Estimates, from a fitted model

Table. ML-estimated enthalpy of formation [eV per atom].
SrH4SO6 (No. 15) -1.75
IOTb -3.00
Sn2Lu (No. 194) -0.57
cerium diphosphide -1.23
Co2BaO4 (No. 173) -1.89
AlCdSiO4F -2.92
Cu0.8924Ag0.0276Co2.07S4 -0.50
KFeSe2O8 -1.21
ordered Zr0.875Ti0.125O2 -3.70
TbSbSe4 -0.98
CdNd2K3F11 -3.56
Ba5P3 -1.12
Al3Zn12K4H3O20 -2.04
MgTb2H8 -0.52
V1.72Ti0.28O3 -2.66
SnTl4Br6 -0.87